Task: estimate the ML-r2SCAN result for the Vac_O^{0} defect in Pa4O7 [#2] (O-rich conditions).
Answer: net moment change 0.06 Bohr magnetons